Formula  Space group  Functional  Reflectance (633 nm) [%]
hexagonal Zn6MoMg2  P-62m  ML-r2SCAN  59.9
orthorhombic Mg8Au3P2  Pmm2  ML-r2SCAN  49.7
tetragonal YIr12Bi3  P4/mmm  ML-r2SCAN  60.6
tetragonal Sn6Bi3N7O2  I-4  ML-r2SCAN  27.2
tetragonal ordered Nb2W0.5Mo2.5  P4/mmm  ML-r2SCAN  58.6
rhombohedral CaNb8In3  R3m  ML-r2SCAN  57.4
monoclinic Sr2Cu2Pt  C2/c  ML-r2SCAN  49.0
tetragonal ScRhGe2  P4/mmm  ML-r2SCAN  53.8